# Surrogate-model predictions for real and hypothetical materials (not calculations)

formula	symmetry	case	method	remark	defect formation energy at mid-gap [eV]
ordered Zr0.5Ti0.5O2	P2/c, No. 13	substitutional Al impurity at the Ti site, under the most favorable growth conditions for the defect	ML-r2SCAN with HSE06 band edges	further charges may be stable	0.33